Crystal; Functional; Remark; W_sep (unrelaxed) [J/m2]
Lu3Cr/a-ZrO2 interface, with 7 interfacial O atoms per nm²; ML-r2SCAN; a learned potential made the glass; 4.27
TaZr/a-HfSiO4 interface, with 2 interfacial O atoms per nm²; ML-r2SCAN; a learned potential made the glass; 2.46
crystalline scandium/a-ZrO2 interface; ML-r2SCAN; a learned potential made the glass; 5.22
Pt3Au/a-HfSiO4 interface, with 2 interfacial O atoms per nm²; ML-r2SCAN; a learned potential made the glass; 1.04
crystalline NiRu/a-ZrO2 interface; ML-r2SCAN; a learned potential made the glass; 1.68
crystalline W3HfN4/a-SiO2 interface; ML-r2SCAN; a learned potential made the glass; 0.73
largely disordered Ni3Hf on amorphous HfSiO4; ML-r2SCAN; a learned potential made the glass; 2.62
largely disordered Al3Ru/a-ZrO2 interface; ML-r2SCAN; a learned potential made the glass; 2.60
HfRh3 on amorphous Al2O3 with 2 O/nm² between them; ML-r2SCAN; a learned potential made the glass; 2.66
crystalline Zr3La/a-Al2O3 interface; ML-r2SCAN; a learned potential made the glass; 3.66
TcAg/a-HfO2 interface; ML-r2SCAN; a learned potential made the glass; 0.67
Ir3Pd/a-ZrO2 interface; ML-r2SCAN; a learned potential made the glass; 1.58